Surrogate-model predictions

formula; space group; system; functional; remark; result
o-hafnia; Pca21, no. 29; complex formed by a phosphorus substitutional on hafnium and a lutetium substitutional on hafnium (P_Hf–Lu_Hf); surrogate DFT-HSE06; shallow levels aren't counted; E(-2/-4) - E_VBM 5.23 eV
SiC; P63mc; Mn migration by the interstitial mechanism, 4H, charge 0; ML-estimated DFT-r2SCAN; -; migration barrier 2.38 eV